Estimated by a model fitted to DFT

Compound, System, Method, "Binding energy of the complex for n-type limit, EF = Ec (> 0 is attractive) [eV]"
4H-SiC, complex of an O-for-C substitution and a F-for-C substitution (O_C–F_C), ML-estimated HSE, 1.72